Learned estimates of DFT results for materials that may not exist.

[ML-r²SCAN] B₂HfNb₇PdRh₆ [P4mm]: lowest plasmon = 14 eV
[ML-r2SCAN+rVV10] Ba2Hf2Pt5Se2 [P-4m2]: lowest plasmon = 12 eV